monoclinic Sr3ScInSb4 in P2/m by ML-DFT-r2SCAN => formation energy from the elements -1.01 eV per atom